Machine-learning estimates, not calculations

| compound | functional | remark | work of separation [J m-2] |
|---|---|---|---|
| P63/mmc Os(0001) on I-42d CdSiAs2(110) | surrogate r2SCAN+rVV10 | this method failed a lab check: work of separation | 2.76 |
| Ru<sub>2</sub>Si (010) covered by VTc (110) | surrogate r2SCAN+rVV10 | - | 5.83 |
| Ba<sub>2</sub>ZrS<sub>4</sub> (001) covered by YB<sub>4</sub> (001) | surrogate r2SCAN+rVV10 | this method failed a lab check: work of separation | 2.11 |
| R-3m Sb2Te2Se(0001) on F-43m InP(111)B | surrogate r2SCAN+rVV10 | - | 0.33 |
| V<sub>2</sub>MoO<sub>8</sub> (010) covered by TaB<sub>2</sub> (0001) | surrogate r2SCAN+rVV10 | this method failed a lab check: work of separation | 4.1 |
| Fm-3m ScSe(100) on P-43m Cu3VSe4(100) | surrogate r2SCAN+rVV10 | this method failed a lab check: work of separation | 1.24 |
| MgIn<sub>2</sub>S<sub>4</sub> (100) covered by Sr<sub>2</sub>ZnN<sub>2</sub> (001) | surrogate r2SCAN+rVV10 | - | 0.55 |
| ScAl<sub>3</sub>N<sub>4</sub> (010) [wurtzite (11-20)] covered by ZnPdF<sub>6</sub> (01-12) | surrogate r2SCAN+rVV10 | - | 3.62 |